Estimated by a model fitted to DFT

1. tetragonal zirconium oxide (space group P4₂/nmc), diffusion of zirconium-site strontium via zirconium vacancies, q = -6: estimated HSE migration barrier 3.11 eV